A fitted model's guesses:

an ML model of a learned potential predicts that amorphous As28Ge9Sb6S57 has a density of 3.10 g/cm^3.